Approximate values from a learned model for known or invented materials.

crystal & symmetry & case & method & remark & result \\
\hline
Rh12GaAu6 & Im-3, no. 204 & - & ML-DFT (r2SCAN) & - & bulk elastic modulus 208 GPa \\
K3OI (110) [Pm-3m]/Cu2CdGeSe4 (001) [I-42m] heterostructure & - & - & ML-r2SCAN+rVV10 with HSE06 band edges & - & valence band offset Ev(film) − Ev(substrate) 0.22 eV \\
SrPd(IO3)4 & P1, no. 1 & - & ML-DFT (r2SCAN) & - & conduction-band effective mass 7.2 mₑ \\
Zr5Sc5Bi6 & Pm, no. 6 & - & ML-r2SCAN, quasi-harmonic to first order & - & direction-averaged linear expansion coefficient αL(300 K) computed with the r2SCAN functional 10.7 ppm/K \\
AgAuSc2O4 & P-3m1, no. 164 & - & ML-DFT (r2SCAN) & without LO-TO splitting & highest optical phonon frequency at Γ 694 cm^-1 \\
BaCuInS3 & Cm, no. 8 & - & an ML model of an optimally tuned hybrid with spin-orbit coupling & - & estimated band gap 1.97 eV \\
a-Ga9Si7Se84 & - & - & ML-hybrid DFT (HSE06) & a learned potential made the glass & estimated bandgap without tail states 2.07 eV \\
CdMn2Cl6 & P-31m, no. 162 & - & ML-r2SCAN+U+rVV10 & - & estimated band gap 3.82 eV \\
RaRh2SnO6 & Cmcm, no. 63 & - & ML-hybrid DFT (HSE06) & - & estimated band gap 3.42 eV \\
K2CaSiBr2O8 & C2/c, no. 15 & (110) slab & ML-r2SCAN+rVV10 & - & valence band maximum below the vacuum level 5.66 eV \\
Be2GeSiBN5 & C2 & - & ML-DFT (r2SCAN) & - & estimated band gap 4.28 eV \\
Cd2GeCrP4 & I-4, no. 82 & Ge-on-Cd antisite defect (GeCd) & ML-r2SCAN with HSE06 band edges & further charges may be stable & E(+1/0) - E_VBM 0.68 eV \\
GaTe monolayer/PdTe2 & - & - & ML-r2SCAN+rVV10 with HSE06 band edges & this method failed a lab check & barrier height ΦBn 1.03 eV \\
La4Ge2O7Se3 & I41/amd, no. 141 & - & ML-DFT (r2SCAN) & without LO-TO splitting & highest optical phonon frequency at Γ 795 cm^-1 \\
Y2Sc4B9C9 & Amm2, no. 38 & - & ML-DFT (r2SCAN) & - & bulk elastic modulus 178 GPa \\
amorphous Zr$_{0.82}$Ga$_{0.1}$B$_{0.08}$O$_{0.5}$N$_{0.94}$ & - & - & ML-r2SCAN with HSE06's shift & a learned potential made the glass; this method failed a lab check & estimated Tauc band gap 2.85 eV \\